Estimates, from a fitted model

For each compound: ML-estimated tensile modulus [GPa]; ML-estimated atomic volume [Å³]; ML-estimated Debye temperature [kelvin]; ML-estimated ΔH_f [eV/atom]; ML-estimated thermal conductivity [W/(m K)]
Mn$_2$Na$_{12}$SnTe$_9$, 26.2 31 176 -0.9 0.96
SmO$_3$, 125 12.8 374 -2.4 2.44
Ti$_{0.75}$V$_{0.25}$H, 180 9.3 578 -0.43 27.6
Ce$_3$Al$_4$Ge$_6$, 98 22 278 -0.58 13.5
Rb$_2$SrTa$_2$O$_7$, 144 15.1 375 -3.0 1.77
Hf$_{0.76}$Ta$_{0.24}$C$_{0.96}$, 488 12.2 561 -1.1 35.3
HfZr$_4$CN$_4$, 404 12.2 553 -1.8 49.8
Ti0.66Ta0.33V0.01N0.15C0.85, 474 10.7 675 -1.0 23.0
Co$_6$Mo$_5$, 247 12.8 411 -0.05 14.0
Ba$_2$DyNbCe$_{0.0153}$Tm$_{0.0027}$O$_{6.04}$, 204 15.1 432 -3.4 2.73
MoMn$_2$, 253 13.0 441 -0.05 10.3
LaAl$_{0.8}$Ni$_{4.2}$, 149 14.9 365 -0.43 24.6
Zn$_{0.75}$Mg$_{0.25}$, 93 16.2 336 -0.10 57
SrDy$_9$Ta$_3$TeO$_{24}$, 189 13.4 403 -3.5 1.14
TbZr$_2$Nb$_5$Al$_2$Si$_3$, 234 17.9 426 -0.65 11.4
Mg$_3$Ag$_2$Hg$_6$Te$_9$S, 34.5 30 145 -0.42 0.296